Estimates from a network trained on simulations for materials that may not exist:

Formula; Space group; Theory; Absorption of a small sphere in water (400 to 700 nm) [μm²/μm³]
monoclinic Sr-Cu-In compound Sr₃Cu₂In₃; #12; ML-DFT-r2SCAN; 29
monoclinic Ta-Cu-Fe compound Ta₃CuFe₂; #8; ML-DFT-r2SCAN; 11
tetragonal Rh-Al compound Rh₂Al₃; #121; ML-DFT-r2SCAN; 17
NiPdAl3; P3m1; ML-DFT-r2SCAN; 15
orthorhombic Ca₂Y₂ZnGa₁₈Ir; #47; ML-DFT-r2SCAN; 10
cubic aluminum palladium gold telluride Al₂PdAu₃Te₂; #221; ML-DFT-r2SCAN; 14
EuGaAs; P63/mmc; ML-DFT-r2SCAN; 9
hexagonal Ag-Ir-Ga compound Ag₂IrGa₃; #194; ML-DFT-r2SCAN; 15